# Approximate values from a learned model for known or invented materials (not simulated directly)

[ML-r2SCAN] ZrCu5/diamond(100) stack: interface energy E_int = 3.30 J m-2
[ML-r²SCAN+rVV10] Pb(001) on a MgCO3(10−14) (calcite type) substrate (remark: this method failed a lab check): separation work = 0.28 J m-2
[ML-r²SCAN+rVV10] potassium thioantimonite (K3SbS3) [P213], (100) surface plane: specific surface energy = 0.32 J m-2
[ML-r2SCAN] Au in the Pd matrix (T = 550 K): segregation free energy at grain boundaries (ΔF_seg) = -0.16 eV
[ML-HSE06] CdZnIn4O8 [R3m]: ε∞ = 4.03
[ML-r2SCAN] Hf6Ag7Br31 [R-3]: electron effective mass m* = 3.2 m_0
[ML-r²SCAN and r²SCAN+rVV10] ZnSn3Te3Se [Pmc21]: ε∞ = 18.9
[ML-GW (G0W0 from r²SCAN)] Bi2La [P21/c]: estimated bandgap = 0.31 eV
[ML-HSE06] ZnMgK2Sb2 [Ibam]: estimated bandgap = 1.24 eV
[ML-HSE06] GaInZn3O6 [R3m], Sn_In defect (remark: further charges may be stable): donor level (0/+) above Ev = 2.82 eV
[ML-r²SCAN, from the Fermi surface] Pd2S3 [R3m]: mean plasma frequency = 2.86 eV
[ML-r2SCAN] Zr3Si2 [P4/mbm]: room-temperature resistivity = 34.0 μΩ cm